Rough figures, taken from calculations and perturbed at random.

Checked the approximate r2SCAN (VASP, relaxed) shift in the Schottky barrier for electrons for In for Si in plane 3 (site 2, with 4 Si as neighbours) at a contact of amorphous Ti0.50Si0.50 on Si, sample 26 and got about 0.43 eV.
The charge-state transition level (-/0) referenced to the VBM for Ni$_\text{i}$–B$_\text{Si}$ in diamond cubic Si (Fd-3m, cubic), according to approximate r2SCAN, is 0.08 eV.
Approximate r2SCAN (VASP, on a learned potential's structure, cutoff ev: 450, grain ang: 10.5, mesh ang: 32, relaxed ang: 7.5, semicore: True) predicts the per-defect segregation energy for the Mo Σ5(210) grain boundary with substitutional S at the tight site to be -2.9 eV.
The approximate r2SCAN result for the segregation energy from bulk InP of As- or P-site Te at the In$_{0.5}$Ga$_{0.5}$As-on-InP(001) interface (incorporated dose: 0.72x10^14 at/cm2) is about -0.08 eV.
We report the approximate r2SCAN E$_{b}$(sol–vac) (attraction positive) for Ti migration by the vacancy mechanism in Mo (Im-3m, bcc, on Mo's site, paired with a vacancy of Mo) as about -0.1 eV.
For Hf on Si's site next to P on Si's site in α-quartz SiO2 (P3221), approximate HSE06 gives the pair binding energy for neutral defects (isolated defects minus complex) as 0.36 eV.
Turning to BiS$_{2}$ (110) deposited on rhombohedral MoS$_{2}$ (0001), the approximate r2SCAN+rVV10 with HSE06 band edges electron barrier from MoS$_{2}$ into BiS$_{2}$ amounts to about 0.0 eV.
